glassy hafnium aluminum oxynitride (Al/(Hf+Al) = 0.29, N/(N+O) = 0.47) by ML-r2SCAN with HSE06's shift (remark: a learned potential made the glass; this method failed a lab check) -> predicted optical gap E_opt from Tauc extrapolation 3.5 eV
CaMnSiS4 (space group Ama2), Ca on Mn's site, in the growth that favours it most by ML-r2SCAN+rVV10 with HSE06 band edges (remark: further charges may be stable) -> ΔHf (EF = E_VBM + Eg/2) 0.5 eV
glassy silicon yttrium oxynitride (Y/(Si+Y) = 0.18, N/(N+O) = 0.54) by ML-r2SCAN+rVV10 (remark: a learned potential made the glass) -> E 151 GPa
trigonal Tm2O2S(0001) with a hexagonal Ti3AlC2(0001) overlayer, coincidence cell 3 by ML-r2SCAN+rVV10 (remark: this method failed a lab check) -> separation work 2.1 J/m2
tetragonal AuMnNa2 (space group P4/mmm) by ML-DFT-r2SCAN -> formation energy from the elements -0.1 eV atom⁻¹
glassy Ge0.58Al0.24Sc0.18O1.79 by ML-DFT-HSE06 (remark: a learned potential made the glass) -> predicted band gap including tail states 4.8 eV
orthorhombic Cu2SiNi3Pt5Au2 (space group Cmmm) by ML-DFT-r2SCAN -> plasma energy 4.4 eV
CdSe/AlGaSb (Al fraction 0.75) heterostructure on a (001) Hg0.375Mg0.625Te substrate by ML-HSE06 + spin-orbit coupling (remark: this method failed a lab check) -> conduction-band offset (Al0.75Ga0.25Sb minus CdSe) 1.1 eV